These calculated values have been blurred a little, so none is exact

Formula; Space group; Case; Functional; Remark; Result
hexagonal GaN; -; C occupying one Ga site as a nearest neighbour of the Sc-on-Ga substitution; approximate HSE06; -; (+1/0) level measured from the valence band maximum 3.36 eV
Si; Fd-3m; interstitial W atoms [+1], diamond-cubic, unpaired electrons: 1; approximate HSE06; "If the spin changes on the way, to 3 unpaired electrons, the barrier in r2SCAN could be as low as 2.05 eV; If the spin changes on the way, to 3 unpaired electrons, the barrier in HSE06 could be as low as 1.92 eV"; kinetic barrier to long-range diffusion (in all three dimensions) 2.04 eV
SiC; F-43m; interstitial Zr in the +4 charge state, 3C; approximate r2SCAN; In r2SCAN a form with the displaced host atom further from the guest, or the host further rearranged, lies up to 0.5 eV below the lowest compact form; migration barrier (in all three dimensions) 3.08 eV
HfO2; Pca21; Ta_Hf-Y_Hf complex; approximate HSE06; some electrons of Ta_Hf–Y_Hf(-3) may be the host's own; complex binding energy, Ta_Hf(-2) + Y_Hf(-1) → Ta_Hf–Y_Hf(-3) 0.71 eV
alpha-quartz SiO2; -; nearest-neighbor pair of a missing O atom and As on the Si site; approximate HSE06; the host may rearrange around As_Si–v_O(+1); +1/0 charge-state transition energy above the VBM 4.53 eV
monoclinic ZrO2; -; Ag interstitial in the +2 charge state, unpaired electrons: 1; approximate r2SCAN; -; migration barrier (in all three dimensions) 2.23 eV